At the ML-r2SCAN meta-GGA level, Hf₃W (space group #10) shows a resistivity–mean free path product (ρλ) of 10.6 ×10⁻¹⁶ Ω m². According to ML-r2SCAN+rVV10, MgSn₂Sb₂ (space group #194) has a resistivity–mean free path product (ρλ) of 39.9 ×10⁻¹⁶ Ω m².